Estimates for ideal, clean interfaces

- film of P6$_3$/mmc Sm(0001) on P-3m1 MgCl$_2$(0001): estimated r²SCAN+rVV10 (remark: this method failed a lab check: work of separation) work of separation 0.29 J m-2